Neural-network predictions (not first-principles results):

- Ta5W2 (R-3m, no. 166), W_Ta–Ta_W double antisite, charge: 0: ML-DFT-r2SCAN close anti-site pair energy -0.06 eV
- calcium magnesium oxide (Pnma, no. 62), Ca_Mg–Mg_Ca double antisite, charge: 0: ML-DFT-r2SCAN close anti-site pair energy 1.55 eV
- SrMoO3 (Pnma), Sr and Mo on each other's sites, charge: 0: ML-r2SCAN+U close anti-site pair energy 4.10 eV
- RbNa2P (Fm-3m, no. 225), Rb_P–P_Rb double antisite, charge: 0: ML-DFT-r2SCAN close anti-site pair energy 3.16 eV
- Ga2Co2Ag3 (P3, no. 143), Ag_Co–Co_Ag double antisite, charge: 0: ML-DFT-r2SCAN close anti-site pair energy 0.00 eV
- BaTa2O6 (Pnma), Ba and Ta on each other's sites, charge: 0: ML-DFT-r2SCAN close anti-site pair energy 6.63 eV
- La2CuRh3Ge4 (P-4m2), Cu and Rh on each other's sites, charge: 0: ML-DFT-r2SCAN close anti-site pair energy -0.07 eV
- Sc4GeO8 (C2/m, no. 12), Sc_Ge–Ge_Sc double antisite, charge: 0: ML-DFT-r2SCAN close anti-site pair energy 0.54 eV